{"compound": "Na3BaB5O10", "space_group": "P-1", "method": "ML-r2SCAN", "r2SCAN-calculated gap in the absence of spin-orbit effects [eV]": 5.1}
{"compound": "PtScAu4In2", "space_group": "R-3m", "method": "ML-r2SCAN", "universal elastic anisotropy (A_U)": 5}
{"compound": "SrHf(AsO4)2", "space_group": "C2/m", "method": "ML-r2SCAN shifted to the HSE06 gap", "ideal PCE at 0.5 μm absorber thickness (direct transitions only) [%]": 0}
{"compound": "Ba5Co6", "space_group": "Cmmm", "method": "ML-r2SCAN", "DOS at E_F [per eV per atom]": 0.47}
{"compound": "Ti6Pt5In", "space_group": "Immm", "method": "ML-r2SCAN", "C12 [GPa]": 125}
{"compound": "Be2AlO2N", "space_group": "P3m1", "method": "ML-r2SCAN", "ionic contribution to the dielectric constant": 5}
{"compound": "Mn7In8CuSn8", "space_group": "P-1", "method": "ML-r2SCAN", "solar energy absorption of an opaque layer [%]": 31}
{"compound": "Ca6GaNi14Ag2Sn2", "space_group": "Fmmm", "method": "ML-r2SCAN", "spectral width of the hyperbolic regime [eV]": 0.00}
{"compound": "Y3AsSe6", "space_group": "R-3", "method": "ML-r2SCAN+SOC", "valence-band spin-splitting coefficient α [eV Å]": 0.000}
{"compound": "Co2Al", "space_group": "Pnma", "method": "ML-r2SCAN", "reflectance at 650 nm [%]": 61}
{"compound": "Sr6La3Al3PoS16", "space_group": "Cmc21", "method": "ML-r2SCAN+rVV10 and r2SCAN", "maximum e_33 over all directions [C/m²]": 0.4}
{"compound": "amorphous tungsten-zirconium (53 at.% W and 47 at.% Zr)", "method": "ML-r2SCAN", "remark": "a learned potential made the glass", "average CN": 13}